ML-r2SCAN+rVV10 gives Cs3LaS2Cl10 in P42/m (remark: without LO-TO splitting) a top zone-centre optical mode of 430 cm^-1.
ML-DFT-r2SCAN gives Sr₈Be₂AgSi₅O₁₆(GaO₃)₄ in P2 (remark: without LO-TO splitting) a top zone-centre optical mode of 1104 cm^-1.
ML-DFT-r2SCAN predicts that LaCrOSe2 in Pnma (remark: without LO-TO splitting) has a top zone-centre optical mode of 521 cm^-1.
ML-r2SCAN+rVV10 gives CsLaTi2O6 in Pm-3m (remark: without LO-TO splitting) a top zone-centre optical mode of 716 cm^-1.